Estimated by a model fitted to DFT

ML-estimated DFT-r2SCAN predicts that Fe migration by the interstitial mechanism in HfO2 (P21/c) (monoclinic, charge 0) has a migration barrier of 2.28 eV.

ML-estimated DFT-HSE06 predicts that a bromine–silicon defect pair (Br_Si–Si_C) in 4H-silicon carbide has a binding energy (energy cost of separating the pair) for neutral pair from neutral constituents of 1.44 eV.

ML-estimated DFT-HSE06 gives N on O's site next to Nb on Al's site in α-Al2O3 (R-3c) (remark: shallow levels aren't counted) an Ec − ε(+/0) of 3.43 eV.